| Compound | Symmetry | Theory | Result |
|---|---|---|---|
| NbTi | P4/nmm | ML-r2SCAN meta-GGA | solar absorptance at zero transmittance 34.2 % |
| TaWAlO6 | P42nm | ML-r2SCAN+U | estimated V(∂Eg^dir/∂V) 0.79 eV |
| ZnCa9Sr2Sb4O22 | Cmmm | ML-r2SCAN meta-GGA | ionic contribution to the dielectric constant 14.3 |
| CuTm2Ca8 | C2/m | ML-r2SCAN meta-GGA | transverse speed of sound 1.93 km s⁻¹ |